Surrogate-model predictions

ML-r²SCAN+rVV10 run on PdCoO2(01−12) (delafossite structure) with a La(001) overlayer (remark: this method has passed no lab check, and failed one on pairs that react) finished: work of separation = 3.1 J/m2
ML-r²SCAN+rVV10 run on ZrGe(001)/MgAu(110) junction finished: work of separation = 1.8 J/m2
ML-r²SCAN+rVV10 run on CrSi2(10-10)/BaS(100) junction finished: work of separation = 1 J/m2
ML-r²SCAN+rVV10 run on Mo2N(101)/Pd(100) junction finished: work of separation = 4.7 J/m2